Machine-learning estimates (not calculations).

Compound  Symmetry  Theory  Separation of the two highest valence bands in the VBM spin channel [eV]
Ca1 Ce2 Fe1 S5  I4/mcm  ML-r2SCAN meta-GGA  0.001
C8H20Mo3N2O14P4  P-1  ML-r2SCAN+rVV10  0.020
C14H8Re2N12Mo  P-1  ML-r2SCAN+rVV10  0.046
Tl3Sr2NpO6  C2/m  ML-r2SCAN meta-GGA  0.301
Mg2 Mn1 O7 V1  Cm  ML-r2SCAN+U  0.095
B2 Fe1 H8  I41/acd  ML-r2SCAN meta-GGA  0.014
H28 N4 O18 P14 S2 V2  P-1  ML-r2SCAN+rVV10  0.046
NiHg3F9  Cc  ML-r2SCAN+U  0.029
BaGa2Si4Mo3S6O14  C2/c  ML-r2SCAN+U  0.005
Cu9 O10 Zn1  P-1  ML-r2SCAN+U  0.033
Cs2 H6 Mo1 Pb1  Fm-3m  ML-r2SCAN+U+rVV10  0.347
Ca3 Co1 O7 Ta1  Fmm2  ML-r2SCAN+U  0.230
Mn1 O2 Pt1  P21  ML-r2SCAN+U+rVV10  0.055
Ba3 K4 Np1 S8  R-3m  ML-r2SCAN+rVV10  0.044
Fr2MoF6  I4/mmm  ML-r2SCAN+U  0.000
Ce1 La3 O6  R-3  ML-r2SCAN+U  1.217
Cl6 Co2 Cu1 F3 Rh1  C2/c  ML-r2SCAN+U  0.039
Co1 Li2 O4 Sr1  I-42m  ML-r2SCAN+U  0.047
Cs2 F2 I4 U1  C2/m  ML-r2SCAN+U  0.118
O8 Pb1 Pu1 Se2  C2/m  ML-r2SCAN+rVV10  0.149
Ga3 Mo1 O7  C2221  ML-r2SCAN+U  0.037
RbPbIrCl6  C2  ML-r2SCAN+U+rVV10  0.074
C14H28N4O18S2V2  P-1  ML-r2SCAN+rVV10  0.211
Al4Co2Si3Hg3O18  P-1  ML-r2SCAN meta-GGA  0.019